# A fitted model's guesses for real and hypothetical materials (not calculations)

According to an ML model of a dielectric-dependent hybrid + SOC, LaAl0.75Y0.25O3/LaScO3 on LaAlO3(001) (remark: this method failed a lab check) has an electron barrier from LaAl₀.₇₅Y₀.₂₅O₃ into LaScO₃ of 0.09 eV.

At the ML model of a dielectric-dependent hybrid + SOC level, the β-Ga₂O₃–β-Ga₁.₇₅Al₀.₂₅O₃ heterointerface, coherently strained to (010)-oriented β-Al₀.₂₅In₀.₂₅Ga₁.₅O₃ (remark: this method failed a lab check) shows an electron barrier from β-Ga₂O₃ into β-Al₀.₂₅Ga₁.₇₅O₃ of 0.23 eV.

According to an ML model of a dielectric-dependent hybrid + SOC, the Sr₀.₅Ba₀.₅TiO₃–NaSbO₃ heterointerface, coherently strained to (001)-oriented SrSnO₃ (remark: this method failed a lab check) has an electron barrier from Ba₀.₅Sr₀.₅TiO₃ into NaSbO₃ of -1.26 eV.

According to an ML model of a dielectric-dependent hybrid + SOC, the KNb₀.₇₅Ta₀.₂₅O₃–SrSn₀.₇₅Hf₀.₂₅O₃ heterointerface, coherently strained to (001)-oriented SrZr₀.₇₅Sn₀.₂₅O₃ (remark: this method failed a lab check) has an electron barrier from KTa₀.₂₅Nb₀.₇₅O₃ into SrHf₀.₂₅Sn₀.₇₅O₃ of 1.58 eV.

According to an ML model of a dielectric-dependent hybrid + SOC, the β-Ga₁.₂₅Al₀.₇₅O₃–β-Ga₀.₅Al₁.₅O₃ heterointerface, coherently strained to (010)-oriented β-Al₀.₅Ga₁.₅O₃ (remark: this method failed a lab check) has an electron barrier from β-Al₀.₇₅Ga₁.₂₅O₃ into β-Al₁.₅Ga₀.₅O₃ of 0.72 eV.

At the ML model of a dielectric-dependent hybrid + SOC level, the SrTiO₃–BiScO₃ heterointerface, coherently strained to (001)-oriented Ca₀.₅Pb₀.₅Zr₀.₅Sn₀.₅O₃ (remark: this method failed a lab check) shows an electron barrier from SrTiO₃ into BiScO₃ of 0.66 eV.

According to an ML model of a dielectric-dependent hybrid + SOC, the KTaO₃–LaScO₃ heterointerface, coherently strained to (001)-oriented BaZr₀.₇₅Hf₀.₂₅O₃ (remark: this method failed a lab check) has an electron barrier from KTaO₃ into LaScO₃ of 2.33 eV.

According to an ML model of a dielectric-dependent hybrid + SOC, K0.5Ag0.5TaO3/Ca0.5Pb0.5TiO3 on KTa0.25Sb0.75O3(001) (remark: this method failed a lab check) has an electron barrier from K₀.₅Ag₀.₅TaO₃ into Ca₀.₅Pb₀.₅TiO₃ of -0.11 eV.

At the ML model of a dielectric-dependent hybrid + SOC level, the KNb₀.₅Ta₀.₅O₃–YLu₀.₂₅Ga₀.₇₅O₃ heterointerface, coherently strained to (001)-oriented Ba₀.₅Sr₀.₅HfO₃ (remark: this method failed a lab check) shows an electron barrier from KTa₀.₅Nb₀.₅O₃ into YGa₀.₇₅Lu₀.₂₅O₃ of 2.21 eV.

According to an ML model of a dielectric-dependent hybrid + SOC, the β-AlGaO₃–β-Ga₂O₃ heterointerface, coherently strained to (001)-oriented β-Al₀.₅Ga₁.₅O₃ (remark: this method failed a lab check) has an electron barrier from β-AlGaO₃ into β-Ga₂O₃ of -0.95 eV.

At the ML model of a dielectric-dependent hybrid + SOC level, the KNbO₃–Sr₀.₅Ba₀.₅HfO₃ heterointerface, coherently strained to (001)-oriented NdScO₃ (remark: this method failed a lab check) shows an electron barrier from KNbO₃ into Ba₀.₅Sr₀.₅HfO₃ of 2.69 eV.

At the ML model of a dielectric-dependent hybrid + SOC level, AgTaO3/YSc0.5Lu0.5O3 on KTaO3(001) (remark: this method failed a lab check) shows an electron barrier from AgTaO₃ into YSc₀.₅Lu₀.₅O₃ of 3.14 eV.

At the ML model of a dielectric-dependent hybrid + SOC level, the K₀.₅Ag₀.₅Ta₀.₇₅Nb₀.₂₅O₃–SrHf₀.₇₅Zr₀.₂₅O₃ heterointerface, coherently strained to (001)-oriented PrScO₃ (remark: this method failed a lab check) shows an electron barrier from K₀.₅Ag₀.₅Ta₀.₇₅Nb₀.₂₅O₃ into SrZr₀.₂₅Hf₀.₇₅O₃ of 2.33 eV.

According to an ML model of a dielectric-dependent hybrid + SOC, the PbGe₀.₇₅Hf₀.₂₅O₃–AgTaO₃ heterointerface, coherently strained to (001)-oriented SrTiO₃ (remark: this method failed a lab check) has an electron barrier from PbHf₀.₂₅Ge₀.₇₅O₃ into AgTaO₃ of 0.03 eV.

At the ML model of a dielectric-dependent hybrid + SOC level, the SrGeO₃–KTaO₃ heterointerface, coherently strained to (001)-oriented Ba₀.₅Sr₀.₅ZrO₃ (remark: this method failed a lab check) shows an electron barrier from SrGeO₃ into KTaO₃ of 1.32 eV.

At the ML model of a dielectric-dependent hybrid + SOC level, the NaSb₀.₅Ta₀.₅O₃–NaSb₀.₇₅Ta₀.₂₅O₃ heterointerface, coherently strained to (001)-oriented LSAT (remark: this method failed a lab check) shows an electron barrier from NaTa₀.₅Sb₀.₅O₃ into NaTa₀.₂₅Sb₀.₇₅O₃ of -1.03 eV.

According to an ML model of a dielectric-dependent hybrid + SOC, Na0.5Ag0.5NbO3/KNbO3 on Sr0.5Pb0.5SnO3(001) (remark: this method failed a lab check) has an electron barrier from Na₀.₅Ag₀.₅NbO₃ into KNbO₃ of -0.13 eV.

At the ML model of a dielectric-dependent hybrid + SOC level, the β-AlGa₀.₇₅In₀.₂₅O₃–β-In₀.₅Al₁.₅O₃ heterointerface, coherently strained to (010)-oriented β-Al₀.₂₅Ga₁.₇₅O₃ (remark: this method failed a lab check) shows an electron barrier from β-AlIn₀.₂₅Ga₀.₇₅O₃ into β-Al₁.₅In₀.₅O₃ of 0.17 eV.

At the ML model of a dielectric-dependent hybrid + SOC level, KTa0.5Nb0.5O3/Y0.5Bi0.5Sc0.25Lu0.75O3 on SrTiO3(001) (remark: this method failed a lab check) shows an electron barrier from KTa₀.₅Nb₀.₅O₃ into Y₀.₅Bi₀.₅Sc₀.₂₅Lu₀.₇₅O₃ of 2.04 eV.

At the ML model of a dielectric-dependent hybrid + SOC level, β-Al0.5In0.5GaO3/β-Al0.75Ga1.25O3 on β-Al0.5In0.5GaO3(010) (remark: this method failed a lab check) shows an electron barrier from β-Al₀.₅In₀.₅GaO₃ into β-Al₀.₇₅Ga₁.₂₅O₃ of 0.70 eV.

At the ML model of a dielectric-dependent hybrid + SOC level, the LaIn₀.₂₅Sc₀.₇₅O₃–YLu₀.₅Al₀.₅O₃ heterointerface, coherently strained to (001)-oriented Sr₀.₅Pb₀.₅ZrO₃ (remark: this method failed a lab check) shows an electron barrier from LaSc₀.₇₅In₀.₂₅O₃ into YAl₀.₅Lu₀.₅O₃ of 0.30 eV.

According to an ML model of a dielectric-dependent hybrid + SOC, the β-Al₀.₅In₀.₂₅Ga₁.₂₅O₃–β-AlGaO₃ heterointerface, coherently strained to (−201)-oriented β-Al₁.₂₅Ga₀.₇₅O₃ (remark: this method failed a lab check) has an electron barrier from β-Al₀.₅In₀.₂₅Ga₁.₂₅O₃ into β-AlGaO₃ of 0.70 eV.

According to an ML model of a dielectric-dependent hybrid + SOC, the CaTiO₃–NaSb₀.₅Ta₀.₅O₃ heterointerface, coherently strained to (001)-oriented LSAT (remark: this method failed a lab check) has an electron barrier from CaTiO₃ into NaTa₀.₅Sb₀.₅O₃ of 0.81 eV.

At the ML model of a dielectric-dependent hybrid + SOC level, the PbTi₀.₅Sn₀.₅O₃–SrTi₀.₅Hf₀.₅O₃ heterointerface, coherently strained to (001)-oriented K₀.₅Ag₀.₅Ta₀.₇₅Sb₀.₂₅O₃ (remark: this method failed a lab check) shows an electron barrier from PbSn₀.₅Ti₀.₅O₃ into SrHf₀.₅Ti₀.₅O₃ of 0.56 eV.

At the ML model of a dielectric-dependent hybrid + SOC level, β-Al1.5Ga0.5O3/β-AlGaO3 on β-Ga2O3(001) (remark: this method failed a lab check) shows an electron barrier from β-Al₁.₅Ga₀.₅O₃ into β-AlGaO₃ of -0.37 eV.

At the ML model of a dielectric-dependent hybrid + SOC level, the CaHfO₃–PbHfO₃ heterointerface, coherently strained to (001)-oriented SrHf₀.₂₅Ti₀.₇₅O₃ (remark: this method failed a lab check) shows an electron barrier from CaHfO₃ into PbHfO₃ of -2.27 eV.

At the ML model of a dielectric-dependent hybrid + SOC level, NaTa0.25Nb0.75O3/CaSnO3 on LaAl0.5Y0.5O3(001) (remark: this method failed a lab check) shows an electron barrier from NaTa₀.₂₅Nb₀.₇₅O₃ into CaSnO₃ of 0.71 eV.

At the ML model of a dielectric-dependent hybrid + SOC level, the Sr₀.₅Ba₀.₅ZrO₃–Pb₀.₅Ba₀.₅SnO₃ heterointerface, coherently strained to (001)-oriented Ba₀.₅Sr₀.₅TiO₃ (remark: this method failed a lab check) shows an electron barrier from Ba₀.₅Sr₀.₅ZrO₃ into Ba₀.₅Pb₀.₅SnO₃ of -1.93 eV.

According to an ML model of a dielectric-dependent hybrid + SOC, BiScO3/Ba0.5Pb0.5Sn0.25Ti0.75O3 on NdScO3(001) (remark: this method failed a lab check) has an electron barrier from BiScO₃ into Ba₀.₅Pb₀.₅Sn₀.₂₅Ti₀.₇₅O₃ of -0.94 eV.

At the ML model of a dielectric-dependent hybrid + SOC level, the β-Ga₁.₇₅In₀.₂₅O₃–β-Al₀.₇₅In₀.₅Ga₀.₇₅O₃ heterointerface, coherently strained to (−201)-oriented β-Al₀.₅Ga₁.₅O₃ (remark: this method failed a lab check) shows an electron barrier from β-In₀.₂₅Ga₁.₇₅O₃ into β-Al₀.₇₅In₀.₅Ga₀.₇₅O₃ of 0.22 eV.

At the ML model of a dielectric-dependent hybrid + SOC level, the BiGaO₃–KNbO₃ heterointerface, coherently strained to (001)-oriented LaAlO₃ (remark: this method failed a lab check) shows an electron barrier from BiGaO₃ into KNbO₃ of -1.33 eV.

At the ML model of a dielectric-dependent hybrid + SOC level, La0.5Bi0.5Ga0.25Sc0.75O3/KTa0.25Nb0.75O3 on PbHfO3(001) (remark: this method failed a lab check) shows an electron barrier from La₀.₅Bi₀.₅Ga₀.₂₅Sc₀.₇₅O₃ into KTa₀.₂₅Nb₀.₇₅O₃ of -1.45 eV.